Estimated by a model fitted to DFT

[ML-predicted HSE06] 4H-SiC, nearest-neighbour pair of N substituting for C and Be occupying one C site (remark: shallow levels aren't counted): position of the +1/0 level above the VBM = 0.5 eV